Estimates, from a fitted model

For each compound: ML-estimated band gap [electron-volts]; ML-estimated volume per atom [Å³/atom]; ML-estimated thermal conductivity [W/(m K)]
Cs2In0.1Sn0.9I5.91: 1.21 44.5 0.389
SbBi4Te7: 0.16 33.4 1.17
NiGe4As4: 0.62 19.87 3.38
CsZn3As9O26: 4.29 13.69 3.43
P1 Mn3Pb4W3O20: 2.02 13.13 1.46
Cu0.735In0.568Ga0.142Ge0.285S2: 1.81 20.8 1.68
Ba2O3: 3.51 18.45 1.62
Ni4P2O9: 4.73 10.36 5.7
P42/mcm TiTl2Cu2S4: 1.67 21.9 0.86
Li0.99Na0.01MgN: 3.25 10.44 7.6
MoCuZnO4: 1.94 13.03 2.10
ordered Cs0.5Rb1.5Se: 2.90 42.9 1.03
Cd0.95Zn0.05Se: 1.76 27.8 4.49
KMg2GaO4: 5.07 13.35 5.1
Hf0.99Fe0.01S2: 2.01 22.2 7.4
VSF: 1.41 14.55 5.3
Fd-3m CuCr0.84Sn1.16S4: 0.92 19.15 1.30
Na3Ga3Si7S20: 3.64 22.3 1.48
Ca2NbN3: 2.52 15.24 4.98
CsCaTiF6: 3.31 16.63 1.30
Ba4LaAgSe6: 2.44 30.9 0.76
Nd2(MoO4)3: 3.71 15.25 2.10
CaSb0.75Bi0.25F7: 4.69 15.44 1.80
C5H6OCl2Se: 3.37 12.66 1.52